## ZnB2O4 (I-4, No. 82)
ML-r²SCAN+U results
predicted electronic band gap: 5.60 eV